| Compound | Space group | System | Theory | Remark | Result |
|---|---|---|---|---|---|
| tetragonal Y$_{2}$Sc$_{6}$Sn$_{6}$Pd$_{5}$ | #139 | - | ML-DFT (r2SCAN) | - | plasma frequency 2.01 eV |
| monoclinic Sc$_{4}$Mg$_{3}$Si$_{2}$ | #10 | - | ML-DFT (r2SCAN) | - | plasma frequency 2.40 eV |
| W(110) on top of berlinite-type GaPO$_{4}$(01−12) | - | - | ML-r2SCAN+rVV10 with HSE06 band edges | - | electron barrier 2.50 eV |
| CoMn2O4 | I41/amd | (001) surface | ML-r2SCAN+U | - | ionization energy 5.07 eV |
| monoclinic CaGaLaO6Ti | Pc | - | ML-r2SCAN+U | - | bulk modulus 187 GPa |
| trigonal GeO$_{2}$(01-11) with a tetragonal NbAs(103) overlayer, lattice match 2 | - | - | ML-r2SCAN+rVV10 with HSE06 band edges | this method failed a lab check | electron barrier 1.30 eV |
| a-Ti$_{0.48}$Zn$_{0.34}$In$_{0.18}$O$_{1.57}$ | - | - | ML-r2SCAN+rVV10 | a learned potential made the glass | formation energy -2.60 eV/atom |
| Fm-3m NaBr(100) on Pm-3m Ni3Si(110) | - | - | ML-r2SCAN+rVV10 | this method failed a lab check | work of separation 0.96 J/m² |
| hexagonal GeCu$_{3}$ | #176 | paired Cu-on-Ge and Ge-on-Cu antisites, charge: 0 | ML-DFT (r2SCAN) | - | energy to exchange two nearby atoms 0.83 eV |
| trigonal SrCaAg$_{2}$As$_{2}$ | #143 | temperature: 300 | ML-r2SCAN+rVV10 | - | mean lattice thermal conductivity with one isotope of each element at 300 K by the Boltzmann equation in r2SCAN 1.39 W/(m K) |
| natrotantite (Na$_{2}$Ta$_{4}$O$_{11}$) | - | calculated at 300 K | ML-DFT (r2SCAN) | - | isotopically pure lattice thermal conductivity 1.98 W/(m K) |
| monoclinic Mn3EuN2Br2 | Pm | - | ML-DFT (r2SCAN) | - | estimated band gap 0.00 eV |
| trigonal Sc$_{8}$Si$_{2}$RhSe$_{3}$ | #164 | - | ML-DFT (r2SCAN) | - | plasma frequency 1.95 eV |
| tetragonal Sn(100)/hexagonal Ru(0001) stack | - | - | ML-r2SCAN+rVV10 | this method failed a lab check | work of separation 3.06 J/m² |
| Rh | - | dilute-limit Hf incorporation | ML-DFT (r2SCAN) | - | heat of solution from its element -2.62 eV |
| amorphous In54Pb34Ni12 oxide | - | - | ML-r2SCAN+rVV10 | a learned potential made the glass | formation energy -1.61 eV/atom |
| tetragonal ErPt$_{5}$Si(101) | #123 | - | ML-DFT (r2SCAN) | - | work function 4.62 eV |
| rhombohedral Lu$_{2}$Sc$_{2}$SiO$_{2}$(11-23) | #166 | - | ML-r2SCAN+rVV10 | - | work function 3.30 eV |
| tetragonal Mg$_{2}$HgZnS$_{4}$(100) | #82 | - | ML-r2SCAN+rVV10 | - | ionization energy 6.46 eV |
| rhombohedral Ti$_{5}$Ge$_{4}$O | #166 | - | ML-DFT (r2SCAN) | - | phonon-limited resistivity at 300 K 79 μΩ cm |
| monoclinic Na$_{2}$PaFeS$_{4}$(100) | #12 | - | ML-r2SCAN+rVV10 | - | ionization energy 2.98 eV |
| 1L SnSe$_{2}$ contacted by TaN(100) | - | - | ML-r2SCAN+rVV10 with HSE06 band edges | this method failed a lab check | electron barrier 0.06 eV |
| orthorhombic Ag$_{2}$O$_{3}$(110) grown on cubic GeTe(100) | - | - | ML-r2SCAN+rVV10 with HSE06 band edges | - | valence offset (film less substrate) -1.73 eV |
| SrZrO$_{3}$/LaSc$_{0.5}$Y$_{0.5}$O$_{3}$ interface, coherently strained to (001)-oriented PbSn$_{0.75}$Ti$_{0.25}$O$_{3}$ | - | - | an ML model of a dielectric-dependent hybrid with spin–orbit coupling | this method failed a lab check | hole barrier from the first layer into the second -0.53 eV |
| cubic Tm$_{2}$Zr$_{2}$O$_{7}$ | #227 | - | ML-hybrid DFT (HSE06) | 4f levels left out | estimated band gap 4.40 eV |
| cubic ZrN(100)/cubic ZrRu(111) stack | - | - | ML-r2SCAN+rVV10 | this method failed a lab check | work of separation 3.52 J/m² |
| Ga(010) on top of calcite-type MgCO$_{3}$(10−14) | - | - | ML-r2SCAN+rVV10 with HSE06 band edges | - | electron barrier 2.89 eV |
| double-layer CuIrAs$_{2}$S$_{6}$ | - | - | ML-r2SCAN+rVV10 | this method failed a lab check | work of separation 0.354 J/m² |
| monoclinic Co$_{2}$Al$_{9}$(001)/cubic ZrOS(100) stack, lattice match 2 | - | - | ML-r2SCAN+rVV10 | this method failed a lab check | work of separation 2.23 J/m² |
| Zn3Si4HgTe3As10 | C2/m | (31-2) surface | ML-r2SCAN+rVV10 | - | ionization energy 5.17 eV |
| Sr15GeMoO17 | Cc | - | ML-hybrid DFT (HSE06) | - | static dielectric constant 17.0 |
| C16H12N2O5Zn | P21 | - | ML-r2SCAN+rVV10 | - | estimated band gap 3.01 eV |